Machine-learning estimates for possibly hypothetical materials (not first-principles results)

With ML-r²SCAN+U, we obtain for UPO4I (space group Cmcm) a splitting between the lowest CB and the next like-spin CB of 0.02 eV.

With ML-r²SCAN+U, we obtain for MnMgPbO4F (space group C2/c) a splitting between the lowest CB and the next like-spin CB of 0.33 eV.

With ML-r²SCAN+U, we obtain for LiTi(IrO4)(OH) (space group P-1) a splitting between the lowest CB and the next like-spin CB of 0.11 eV.

Calculations on AgCu3F7 (space group P-1) with ML-r²SCAN yield a splitting between the lowest CB and the next like-spin CB of 0.02 eV.

With ML-r²SCAN+U, we obtain for V6OF11 (space group Cm) a splitting between the lowest CB and the next like-spin CB of 0.71 eV.

Calculations on MoPdO5 (space group P4/n) with ML-r²SCAN+U+rVV10 yield a splitting between the lowest CB and the next like-spin CB of 0.06 eV.

Calculations on Mo2Sr3O8 (space group P422) with ML-r²SCAN+U yield a splitting between the lowest CB and the next like-spin CB of 0.00 eV.

Calculations on FeRb2F4 (space group I4/mmm) with ML-r²SCAN+U yield a splitting between the lowest CB and the next like-spin CB of 0.58 eV.

Calculations on Mn5As4O16 (space group P-1) with ML-r²SCAN+U yield a splitting between the lowest CB and the next like-spin CB of 0.21 eV.

Calculations on RuSnBa4O8 (space group Cmmm) with ML-r²SCAN+U yield a splitting between the lowest CB and the next like-spin CB of 0.05 eV.

Calculations on FeZn2O4 (space group Pnma) with ML-r²SCAN+U yield a splitting between the lowest CB and the next like-spin CB of 0.01 eV.

With ML-r²SCAN+U+rVV10, we obtain for (NH4)2VO(S2O7) (space group P4bm) a splitting between the lowest CB and the next like-spin CB of 0.02 eV.

With ML-r²SCAN, we obtain for Y2AlCd2OsO9 (space group P1) a splitting between the lowest CB and the next like-spin CB of 0.14 eV.

Calculations on In4MnBeSe8 (space group F-43m) with ML-r²SCAN yield a splitting between the lowest CB and the next like-spin CB of 0.52 eV.

With ML-r²SCAN+U, we obtain for CdMnTeO6 (space group P-31c) a splitting between the lowest CB and the next like-spin CB of 0.01 eV.

Calculations on MoPbO5 (space group Cm) with ML-r²SCAN+U+rVV10 yield a splitting between the lowest CB and the next like-spin CB of 0.60 eV.

Calculations on UPb3Br8 (space group R-3m) with ML-r²SCAN+rVV10 yield a splitting between the lowest CB and the next like-spin CB of 0.14 eV.

With ML-r²SCAN, we obtain for CrMgS2 (space group C2/c) a splitting between the lowest CB and the next like-spin CB of 0.24 eV.

With ML-r²SCAN+U+rVV10, we obtain for CdCr4Mn3K4Cl24 (space group Cm) a splitting between the lowest CB and the next like-spin CB of 0.10 eV.

With ML-r²SCAN, we obtain for Ce6Li4H12Se5 (space group P2/m) a splitting between the lowest CB and the next like-spin CB of 0.02 eV.

With ML-r²SCAN, we obtain for Cs4Sc3MnO8 (space group C2/m) a splitting between the lowest CB and the next like-spin CB of 1.19 eV.

With ML-r²SCAN, we obtain for La4MnOS6 (space group Cm) a splitting between the lowest CB and the next like-spin CB of 0.16 eV.

With ML-r²SCAN, we obtain for K2ScPu3O12 (space group R-3m) a splitting between the lowest CB and the next like-spin CB of 0.04 eV.

With ML-r²SCAN+U, we obtain for VPuRb4F11 (space group P-1) a splitting between the lowest CB and the next like-spin CB of 0.12 eV.